Estimated by a model fitted to DFT

ML-estimated HSE06 predicts that a nearest-neighbor pair of a Si atom occupying a S site and Mg substituting for Mo in 2H-MoS2 [P63/mmc] has a binding energy of the complex formed via Mg_Mo(-2) + Si_S(-1) → Mg_Mo–Si_S(-3) of -0.04 eV.
surrogate HSE06 gives the Zr vacancy with the Li-on-Zr substitution as its nearest neighbour in monoclinic ZrO2 [P21/c] a charge-conserving binding energy for Li_Zr(-1) + v_Zr(0) → Li_Zr–v_Zr(-1) of 1.31 eV.
estimated HSE06 gives O at a Ge site paired with Zn replacing a Ge atom in diamond-cubic Ge a pair binding energy (O_Ge(+2) + Zn_Ge(-2) → O_Ge–Zn_Ge(0)) of 1.98 eV.
ML-HSE06 gives As on N's site next to Zr on Al's site in wurtzite AlN a binding energy (positive if they attract) (As_N(+3) + Zr_Al(+1) → As_N–Zr_Al(+4)) of -0.91 eV.